Values estimated by a neural network for real and hypothetical materials (not calculations)

We ran ML-r2SCAN+rVV10 on glassy (HfO2)0.52(MgO)0.3(SiO2)0.18 (remark: a learned potential made the glass) and found that its formation energy is -3.40 eV/atom.
We ran ML-HSE06 with spin–orbit coupling on InAs0.625P0.375/AlSb on InP(001) (remark: this method failed a lab check) and found that its electron barrier from the first layer into the second is 0.87 eV.
When Ba2CeAl7Sn3S17 in P-1 (calculated at 300 K) is calculated with ML-r2SCAN+rVV10, the isotopically pure lattice thermal conductivity is 0.91 W/(m K).
When the ZrC (100)/ML GaTe junction is calculated with ML-r2SCAN+rVV10, the unrelaxed work of separation is 0.44 J/m².
When Ta4Al3 in P6/mmm is calculated with ML-r2SCAN, the phonon-limited resistivity at 300 K is 25.1 μΩ cm.
When Pt3Zn2Al in P-3m1 is calculated with ML-r2SCAN+rVV10, the shear modulus is 38.5 GPa.
We ran ML-r2SCAN on Gd2Ca2O5 in Pbam and found that its hole mass is 2.69 m_e.
We ran ML-r2SCAN on PdAs2 on In2AsP(001) and found that its interface energy is 0.85 J/m².
We ran ML-r2SCAN+rVV10 on a (111)-oriented Hg2SeS surface in Cmmm and found that its surface energy is 0.26 J/m2.
We ran ML-r2SCAN+U+rVV10 on a (01-11)-oriented Mn3Nb6O11 surface in P-3m1 (from the bulk band edges) and found that its ionization energy is 3.75 eV.
When Lu2Ni2O7 in P1 is calculated with ML-r2SCAN+U and HSE06, the static dielectric constant is 16.3.
When P63/mmc MnTe(11-20) on Pa-3 RuS2(100) is calculated with ML-r2SCAN+rVV10 with HSE06 band edges, the valence offset (film less substrate) is 1.21 eV.
We ran ML-r2SCAN on largely disordered NiCu on top of HfO2, with 7 interfacial O atoms per nm² (remark: a learned potential made the glass) and found that its unrelaxed work of separation is 2.63 J/m².
When a (02-21)-oriented Y2SnNi16 surface in R3m is calculated with ML-r2SCAN, the surface energy is 2.01 J/m2.
We ran ML-r2SCAN on glassy CaO–ZnO (81 mol% CaO, 19 mol% ZnO) (remark: a learned potential made the glass) and found that its static dielectric constant is 13.6.
We ran ML-r2SCAN on Na4B2O5 in C2/c (remark: without LO-TO splitting) and found that its highest zone-center phonon frequency is 1388 cm-1.
When Ge17AuAl11 in Cm is calculated with ML-r2SCAN, the shear modulus is 44.3 GPa.
We ran ML-r2SCAN, quasi-harmonic to first order on Mo19Ge12 in C2 and found that its mean linear thermal expansion at 300 K by r2SCAN is 7.7 10⁻⁶/K.
When the (201) surface of Sr2PtGe in Cmmm is calculated with ML-r2SCAN, the surface energy is 0.62 J/m2.
We ran ML-r2SCAN+U on CuCo(PO4)2 in P-1 and found that its hole mass is 5.4 m_e.
When Nb on F-terminated diamond(001) is calculated with ML-r2SCAN with HSE06 band edges (remark: this method failed a lab check), the electron barrier is 0.73 eV.
We ran ML-r2SCAN+rVV10 on glassy Sr0.41B0.26Si0.21Al0.12O0.67N0.49 (remark: a learned potential made the glass) and found that its Young's modulus is 71 GPa.
When Pb_Bi in BaBiSbO6 in P-31c is calculated with ML-r2SCAN with HSE06 band edges (remark: further charges may be stable), the transition level above valence band (0/-1) is 1.67 eV.
When Si3Ag3P2S7O6 in Imm2 is calculated with ML-PBEsol+U (remark: without LO-TO splitting), the highest zone-center phonon frequency is 1202 cm-1.
When Ta in dilute solid solution in V in Im-3m is calculated with ML-r2SCAN, the heat of solution from its element is 0.11 eV.
When a TaNi2/ZnO (10-10) stack is calculated with ML-r2SCAN with HSE06 band edges (remark: this method failed a lab check), the electron barrier is -0.16 eV.
We ran ML-r2SCAN on Ta4Mn8V5InW4 in Pmma and found that its predicted band gap is 0.00 eV.
When Ag4GeP10 in R3m is calculated with ML-r2SCAN, the formation energy is -0.04 eV/atom.
We ran ML-r2SCAN+rVV10 with HSE06 band edges on cubic KHgF3 (110)/cubic Ge (110) and found that its valence offset (film less substrate) is -2.03 eV.
We ran ML-r2SCAN on a dilute Ag solute in Re in P63/mmc and found that its heat of solution from its element is 1.84 eV.
When orthorhombic CaNb2O4 (100)/tetragonal HfO2 (101) is calculated with ML-r2SCAN+rVV10 with HSE06 band edges, the valence offset (film less substrate) is 4.69 eV.
We ran ML-r2SCAN on a (021)-oriented V5Ir surface in Cmmm and found that its surface energy is 3.24 J/m2.